Approximate values from a learned model for known or invented materials (not calculations).

We ran ML-r²SCAN+U shifted to the HSE06 gap on rhombohedral FrOsCl$_{6}$ (R$\bar{3}$m) and found that its Abbe number is 5.0.
When Ca6ZnMnZr8O24 (Cmcm) is calculated with ML-r²SCAN shifted to the HSE06 gap, the Abbe number is 37.
We ran ML-r²SCAN+rVV10 shifted to the HSE06 gap on trigonal C$_{7}$H$_{8}$AlO$_{7}$ (P3$_{2}$21) and found that its Abbe number is 27.
When triclinic Si$_{14}$H$_{7}$Rb$_{4}$BrO (P$\bar{1}$) is calculated with ML-r²SCAN+rVV10 shifted to the HSE06 gap, the Abbe number is 7.
When cubic MnNbTe (F$\bar{4}$3m) is calculated with ML-r²SCAN+rVV10 shifted to the HSE06 gap, the Abbe number is 7.
We ran ML-r²SCAN+U shifted to the HSE06 gap on rhombohedral Sr$_{3}$NiSn$_{2}$O$_{8}$ (R$\bar{3}$) and found that its Abbe number is 35.
We ran ML-r²SCAN shifted to the HSE06 gap on SrZr(PO4)2 (P-3m1) and found that its Abbe number is 48.
When trigonal magnesium fluorosulfate (MgS$_{2}$O$_{6}$F$_{2}$) (P$\bar{3}$) is calculated with ML-r²SCAN+rVV10 shifted to the HSE06 gap, the Abbe number is 93.
When monoclinic C$_{8}$H$_{20}$N$_{10}$Co (P2$_{1}$/c) is calculated with ML-r²SCAN+rVV10 shifted to the HSE06 gap, the Abbe number is 47.
We ran ML-r²SCAN shifted to the HSE06 gap on Cu2IBr (P3m1) and found that its Abbe number is 15.
When orthorhombic TlMnP$_{3}$O$_{9}$ (Pbcm) is calculated with ML-r²SCAN shifted to the HSE06 gap, the Abbe number is 54.
We ran ML-r²SCAN shifted to the HSE06 gap on rhombohedral Li$_{2}$YSbS$_{6}$ (R$\bar{3}$) and found that its Abbe number is 7.
When monoclinic FeCo$_{2}$Pb$_{3}$F$_{12}$ (P2$_{1}$) is calculated with ML-r²SCAN+U+rVV10 shifted to the HSE06 gap, the Abbe number is 43.
When orthorhombic FrRb$_{4}$Br$_{5}$ (Immm) is calculated with ML-r²SCAN+rVV10 shifted to the HSE06 gap, the Abbe number is 39.
We ran ML-r²SCAN+rVV10 shifted to the HSE06 gap on Na4GeSi2Se6 (P2) and found that its Abbe number is 9.
When monoclinic Rb$_{3}$Sr$_{2}$NpO$_{6}$ (C2/m) is calculated with ML-r²SCAN shifted to the HSE06 gap, the Abbe number is 37.
We ran ML-r²SCAN+rVV10 shifted to the HSE06 gap on orthorhombic SbOF$_{3}$ (Aem2) and found that its Abbe number is 41.
We ran ML-r²SCAN+rVV10 shifted to the HSE06 gap on K6Sc3Pb3ICl20 (Cm) and found that its Abbe number is 25.
When Ac2GeO5 (C2/c) is calculated with ML-r²SCAN shifted to the HSE06 gap, the Abbe number is 47.
We ran ML-r²SCAN+U shifted to the HSE06 gap on Rb₂UI₄F₂ (C2/m) and found that its Abbe number is 22.
When NaCaBeCrSi4O12 (C2) is calculated with ML-r²SCAN+U shifted to the HSE06 gap, the Abbe number is 63.
We ran ML-r²SCAN+rVV10 shifted to the HSE06 gap on orthorhombic Ba$_{4}$Po$_{3}$S (Pmmm) and found that its Abbe number is 7.
We ran ML-r²SCAN shifted to the HSE06 gap on cubic Sr$_{2}$InTaO$_{6}$ (Fm$\bar{3}$m) and found that its Abbe number is 41.
When cubic Ba$_{4}$PbZr$_{3}$O$_{12}$ (Im$\bar{3}$m) is calculated with ML-r²SCAN shifted to the HSE06 gap, the Abbe number is 30.